Properties predicted by machine learning for known or invented materials:

At the ML-DFT-r2SCAN level, Sc3RhCo4 (Im-3m) shows a cohesive energy (E_coh) of 4.9 eV atom⁻¹.
At the ML-DFT-r2SCAN level, Rb4AgFe3F12 (Im-3m, no. 229) shows a cohesive energy (E_coh) of 4.1 eV atom⁻¹.
At the ML-DFT-r2SCAN level, BaV2Au2C2 (R-3m, no. 166) shows a cohesive energy (E_coh) of 5.1 eV atom⁻¹.
According to ML-r²SCAN+rVV10, K2Na4Ta3Tl2AgS12 (C2/c) has a cohesive energy (E_coh) of 4.3 eV atom⁻¹.
At the ML-r²SCAN+rVV10 level, MgZnSe2 (Pmn21) shows a cohesive energy (E_coh) of 3.4 eV atom⁻¹.
According to ML-DFT-r2SCAN, SiSCl2 (P-4m2) has a cohesive energy (E_coh) of 3.7 eV atom⁻¹.
At the ML-DFT-r2SCAN level, Sc2CoIrAu4 (Amm2) shows a cohesive energy (E_coh) of 4.8 eV atom⁻¹.
According to ML-r²SCAN+rVV10, CuSi5Te8 (F-43m) has a cohesive energy (E_coh) of 3.4 eV atom⁻¹.
According to ML-DFT-r2SCAN, Hf3Ta8Nb12Bi (P4/mmm) has a cohesive energy (E_coh) of 6.8 eV atom⁻¹.
According to ML-r²SCAN+rVV10, SrAg2Te2 (Amm2, no. 38) has a cohesive energy (E_coh) of 3.4 eV atom⁻¹.
According to ML-DFT-r2SCAN, NiTiN2 (I-42d, no. 122) has a cohesive energy (E_coh) of 5.5 eV atom⁻¹.
According to ML-r²SCAN+rVV10, MgNi2H6 (C2/c, no. 15) has a cohesive energy (E_coh) of 3.0 eV atom⁻¹.